# Output of a DFT surrogate for real and hypothetical materials (not first-principles results)

Compound; Space group; System; Functional; Result
triclinic LiPaSeS2; P-1, triclinic; -; ML-r²SCAN+rVV10; r2SCAN-BTE orientationally averaged lattice thermal conductivity at 300 K in the isotopically pure limit 2.42 W/(m·K)
Mg4Se3S; Pm-3m; at 300 K; ML-r2SCAN; isotope-pure lattice thermal conductivity (LTC) 7.5 W/(m·K)
tetragonal Ca3Fe2O4Cl2; I4/mmm, tetragonal; temp. 300 K; ML-r²SCAN+U; isotope-pure lattice thermal conductivity (LTC) 3.7 W/(m·K)
monoclinic BaTaNbS6; C2/m, monoclinic; temperature: 300; ML-r²SCAN+rVV10; r2SCAN-BTE orientationally averaged lattice thermal conductivity at 300 K in the isotopically pure limit 1.36 W/(m·K)
RbGaSi7Te12; P1; at 300 K; ML-r2SCAN; isotope-pure lattice thermal conductivity (LTC) 0.240 W/(m·K)
orthorhombic FeF4; Fdd2, orthorhombic; temp. 300 K; ML-r2SCAN; isotope-pure lattice thermal conductivity (LTC) 2.28 W/(m·K)
orthorhombic CaYON; Pca21, orthorhombic; -; ML-r2SCAN; r2SCAN-BTE orientationally averaged lattice thermal conductivity at 300 K in the isotopically pure limit 14.4 W/(m·K)
Zn2Cu3Se5O20; P21/c; at 300 K; ML-r²SCAN+rVV10; isotope-pure lattice thermal conductivity (LTC) 1.51 W/(m·K)
Ba2Y2O5; P4/mmm; at 300 K; ML-r2SCAN; isotope-pure lattice thermal conductivity (LTC) 2.35 W/(m·K)
cubic Sr6Ni7O16; I-43d, cubic; temp. 300 K; ML-r2SCAN; isotope-pure lattice thermal conductivity (LTC) 1.84 W/(m·K)
orthorhombic Ba2SrGe2O7; Fmm2, orthorhombic; temperature: 300; ML-r2SCAN; r2SCAN-BTE orientationally averaged lattice thermal conductivity at 300 K in the isotopically pure limit 2.19 W/(m·K)
cubic Ca6SnGeSe2; Pm-3m, cubic; -; ML-r2SCAN; r2SCAN-BTE orientationally averaged lattice thermal conductivity at 300 K in the isotopically pure limit 2.36 W/(m·K)
Sr2BiGa3O8; R3m; at 300 K; ML-r2SCAN; isotope-pure lattice thermal conductivity (LTC) 1.59 W/(m·K)
BiNiTeO6; P2; at 300 K; ML-r²SCAN+U; isotope-pure lattice thermal conductivity (LTC) 4.9 W/(m·K)
rhombohedral Cd4MnSe4S; R3c, rhombohedral; temp. 300 K; ML-r2SCAN; isotope-pure lattice thermal conductivity (LTC) 5.5 W/(m·K)
orthorhombic SeZn2Sb4; Pnma, orthorhombic; -; ML-r2SCAN; r2SCAN-BTE orientationally averaged lattice thermal conductivity at 300 K in the isotopically pure limit 3.23 W/(m·K)